{"formula": "Ca2PF", "sg": "Fd-3m", "xc": "ML-r²SCAN", "electronic permittivity": 5.1}
{"formula": "Ca2Ti6V3In6Co3", "sg": "P21/c", "case": "(010) surface", "xc": "ML-r²SCAN", "surface energy [J/m²]": 1.3}
{"formula": "CrMnNi2", "sg": "I-4m2", "xc": "ML-r²SCAN", "shear modulus [GPa]": 90}
{"formula": "single-layer phosphorene in contact with CoSi₂(111)", "xc": "ML-r2SCAN+rVV10 with HSE06 band edges", "remark": "this method failed a lab check", "electron barrier [eV]": 0.6}
{"formula": "monoclinic Hf₄GeSe₅", "sg": "C2/m", "xc": "ML-r2SCAN+rVV10", "remark": "without LO-TO splitting", "highest zone-center phonon frequency [cm⁻¹]": 257}
{"formula": "amorphous Si11Ge9Se59S21", "xc": "an ML model of a learned potential", "density [g/cm³]": 3.2}
{"formula": "amorphous Ti75B25 oxynitride with 33% N", "xc": "ML-r2SCAN+rVV10", "remark": "a learned potential made the glass", "density [g/cm³]": 3.7}
{"formula": "IrGe/β-Ga₂O₃(010) Schottky junction", "xc": "ML-r2SCAN with HSE06 band edges", "remark": "this method failed a lab check", "electron barrier [eV]": 0.8}
{"formula": "single-layer MoSe₂ in contact with Zn(0001)", "xc": "ML-r2SCAN+rVV10 with HSE06 band edges", "remark": "this method failed a lab check", "electron barrier [eV]": 0.6}
{"formula": "triclinic Bi₂GaZrVO₉", "sg": "P1", "xc": "ML-r2SCAN+rVV10", "shear modulus [GPa]": 46}
{"formula": "monoclinic Ag₂CuO₂", "sg": "C2/c", "xc": "ML-r²SCAN", "bulk modulus [GPa]": 88}
{"formula": "tugarinovite-structured WO₂(100)–Ta(110) interface", "xc": "ML-r2SCAN+rVV10", "remark": "this method failed a lab check", "work of separation [J/m²]": 3.1}